- ZnInAlSnN4 [P2/m, No. 10]: ML-DFT-HSE06 predicted band-gap energy 1.82 eV
- Ti3In4O12 [P-1, No. 2]: ML-DFT-HSE06 predicted band-gap energy 4.12 eV
- Be3Zn3Te2Se4 [Cm, No. 8]: an ML model of an optimally tuned hybrid with spin-orbit coupling predicted band-gap energy 3.26 eV
- Ba3GaZn3 [Cmce, No. 64]: ML-DFT-HSE06 predicted band-gap energy 0.00 eV
- Gd2Hf2O7 [Pmm2, No. 25]: ML-DFT-HSE06 predicted band-gap energy 5.50 eV
- C2H7N11 [P-1]: ML-G0W0 with spin-orbit coupling predicted band-gap energy 6.71 eV
- Tl8Ga16AsN23 [Pm]: ML-HSEsol predicted band-gap energy 0.86 eV
- Sc2InGa6S13 [R3]: ML-DFT-HSE06 predicted band-gap energy 0.29 eV
- Rb3SnSi3O9F [C2/m]: ML-DFT-HSE06 predicted band-gap energy 5.80 eV
- C36H36N2O3Zn [C2]: ML-DFT-HSE06 predicted band-gap energy 4.02 eV
- KCa2Ni4Ag2Au9 [P21, No. 4]: ML-DFT-HSE06 predicted band-gap energy 0.00 eV
- Zr5InSb5Pt6 [Im-3, No. 204]: ML-DFT-HSE06 predicted band-gap energy 0.79 eV
- V2O2BrCl [Pmm2]: ML-DFT-HSE06 predicted band-gap energy 2.58 eV
- Ag2Ga2GeTe6 [Cc]: ML-DD-RSH-CAM with spin-orbit coupling predicted band-gap energy 0.96 eV
- BaCaMgNb3Cu9Se15 [P63mc, No. 186]: ML-DFT-HSE06 predicted band-gap energy 2.03 eV
- YAl4In2N7 [P1, No. 1]: ML-evGW0 predicted band-gap energy 3.54 eV
- Rb2RuCl6 [C2/m, No. 12]: ML-DFT-HSE06 predicted band-gap energy 1.83 eV
- Tb2ZnS4 [Pnma]: ML-evGW0 (remark: 4f levels left out) predicted band-gap energy 4.11 eV
- Ca3Cd3I2Br10 [I-4]: ML-DFT-HSE06 predicted band-gap energy 3.94 eV
- Cs4Pa3UO12 [Im-3m, No. 229]: ML-DD-RSH-CAM with spin-orbit coupling predicted band-gap energy 5.01 eV
- GaZrSe [I4/mmm, No. 139]: ML-DFT-HSE06 predicted band-gap energy 0.00 eV
- Ca3SnAuS2Br3 [C2, No. 5]: ML-DFT-HSE06 predicted band-gap energy 2.12 eV
- BaYAuTe2S [C2/m, No. 12]: ML-DFT-HSE06 predicted band-gap energy 1.17 eV
- Hf3Au4Sn4 [I-42m]: ML-DFT-HSE06 predicted band-gap energy 0.61 eV
- Rb2SiSb6S3O17 [P-1, No. 2]: ML-DFT-HSE06 predicted band-gap energy 4.42 eV
- Sr2Al4PoTe7 [C2]: ML-DFT-HSE06 predicted band-gap energy 2.37 eV
- InF3 [P-421c, No. 114]: ML-DFT-HSE06 predicted band-gap energy 6.17 eV
- Be3Al2C3 [Cm]: ML-evGW0 predicted band-gap energy 2.32 eV
- Cs3Cd2PS2 [C2/m, No. 12]: ML-HSE06+D3 predicted band-gap energy 2.06 eV
- Sr4BeAl7O3(GaO3)8F [R3, No. 146]: ML-DFT-HSE06 predicted band-gap energy 5.29 eV
- Ta8InTe [P42/mnm]: ML-DFT-HSE06 predicted band-gap energy 0.00 eV
- Sc4MgC2Te [P-6m2, No. 187]: ML-DFT-HSE06 predicted band-gap energy 0.00 eV